Surrogate-model predictions

ML-estimated HSE06 predicts that a vacant Al site and Fe occupying one Al site on neighbouring sites in α-Al2O3 has a fixed-charge binding energy for Fe_Al(+1) + v_Al(0) → Fe_Al–v_Al(+1) of 0.88 eV.
ML-HSE06 gives a hydrogen interstitial beside carbon replacing an aluminum atom in wurtzite AlN a binding energy for C_Al(-3) + H_i(-1) → C_Al–H_i(-4) of 0.73 eV.